Properties predicted by machine learning for known or invented materials (not calculations).

Calculations on orthorhombic CsKTl$_2$F$_6$ (Cmc2$_1$, No. 36) with ML-DFT-r2SCAN yield an electron effective mass of 1.03 electron masses. Calculations on rhombohedral Tl$_2$ScInBr$_6$ (R-3, No. 148) with ML-r2SCAN+rVV10 yield an electron effective mass of 1.61 electron masses. With ML-DFT-r2SCAN, we obtain for orthorhombic europium(II) borohydride (Eu(BH$_4$)$_2$) (Pbcn, No. 60) an electron effective mass of 0.99 electron masses. With ML-DFT-r2SCAN, we obtain for RbNaMgTe2 (I-4m2) an electron effective mass of 0.233 electron masses. Calculations on N5H10 (P21/c) with ML-r2SCAN+rVV10 yield an electron effective mass of 0.86 electron masses. With ML-r2SCAN+U, we obtain for monoclinic CaCrF$_5$ (C2/c, No. 15) an electron effective mass of 1.97 electron masses. With ML-r2SCAN+rVV10, we obtain for monoclinic Th$_3$CdCl$_{14}$ (Cm, No. 8) an electron effective mass of 15.5 electron masses. With ML-r2SCAN+rVV10, we obtain for C10H22V4O8 (P1) an electron effective mass of 19.4 electron masses.